Calculated results with some random noise added

Task: estimate the approximate HSE06 result for Si substituting for Al paired with the N vacancy at nearest-neighbour distance in wurtzite AlN (P63mc).
Answer: +2/+1 level relative to the VBM 3.86 eV

Q: What does approximate HSE06 give for the nearest-neighbour configuration of a single Cl atom replacing S and one Cl atom in place of a host S atom in zinc-blende ZnS (remark: the host may rearrange around Cl_S–Cl_S(0))?
A: The binding energy for all-neutral constituents is 0.82 eV.

Task: estimate the approximate HSE06 result for B on Mg's site next to Ti on Mg's site in rock-salt MgO (remark: B_Mg–Ti_Mg(-2) has rearranged away from the named sites; the host may rearrange around B_Mg–Ti_Mg(-2); some electrons of B_Mg–Ti_Mg(-2) may be the host's own; B_Mg–Ti_Mg(-3) can rearrange into a lower defect; B_Mg–Ti_Mg(-3) has rearranged away from the named sites; the host may rearrange around B_Mg–Ti_Mg(-3); some electrons of B_Mg–Ti_Mg(-3) may be the host's own; B_Mg–Ti_Mg can rearrange into a lower defect).
Answer: E(-2/-3) − E_VBM 5.8 eV

Task: estimate the approximate HSE06 result for Ca on Hf's site next to Zr on Hf's site in monoclinic HfO2.
Answer: fixed-charge binding energy (q = -2) 0.25 eV

Q: What does approximate r2SCAN give for mobile interstitial Al, q = +3 in Y2O3 (Ia-3) (bixbyite)?
A: The kinetic barrier to long-range diffusion (in all three dimensions) is 1.75 eV.

Task: estimate the approximate HSE06 result for As on Ga's site next to N on As's site in zinc-blende GaAs (F-43m).
Answer: neutral complex dissociation energy 1.09 eV

Task: estimate the approximate HSE06 result for an extra H atom between lattice sites with one H atom in an interstitial position as its nearest neighbour in HfSiO4 (I41/amd).
Answer: binding energy (attraction positive) for H_i(+1) + H_i(+1) → H_i–H_i(+2) -0.45 eV

Q: What does approximate HSE06 give for Al substituting for Ti next to a Nb_Ti substitution in rutile TiO2 (remark: sensitive to the host's soft mode)?
A: The reaction energy gain for Al_Ti(+1) + Nb_Ti(+1) → Al_Ti–Nb_Ti(+2) is 0.16 eV.

Q: What does approximate r2SCAN give for mobile interstitial He, q = 0 in HfZrO4 (ordered ferroelectric)?
A: The kinetic barrier to long-range diffusion (within the (0 1 0) plane) is 1.77 eV.

Q: What does approximate HSE06 give for a nearest-neighbor pair of the O vacancy and Sr replacing a La atom in rhombohedral LaAlO3?
A: The reaction energy gain for Sr_La(-1) + v_O(+2) → Sr_La–v_O(+1) is 0.19 eV.

Q: What does approximate HSE06 give for Ag on Zn's site next to In on Zn's site in wurtzite ZnO?
A: The defect-pair binding energy for Ag_Zn(0) + In_Zn(+1) → Ag_Zn–In_Zn(+1) is 0.13 eV.

Q: What does approximate HSE06 give for the N-on-C substitution adjacent to one P atom in place of a host C atom in diamond?
A: The binding energy for N_C(0) + P_C(+1) → N_C–P_C(+1) is 1.09 eV.

Task: estimate the approximate HSE06 result for the Hf-on-Ga substitution adjacent to substitutional Ti on the Ga site in β-Ga2O3.
Answer: Fermi-level-dependent binding energy at the host's own trapped hole's level -0.53 eV

Q: What does approximate HSE06 give for the Ge-on-Si substitution in the first coordination shell of the O_i defect in 4H-SiC (P63mc)?
A: The neutral complex dissociation energy is 0.15 eV.

Task: estimate the approximate HSE06 result for the Al_In-Si_In pair in bixbyite In2O3.
Answer: stabilization energy of the pair in Al_In(0) + Si_In(+1) → Al_In–Si_In(+1) -0.07 eV

Task: estimate the approximate HSE06 result for a vacant S site next to Ta on the Mo sublattice in bulk 2H-MoS2.
Answer: binding energy of the -2 complex -0.83 eV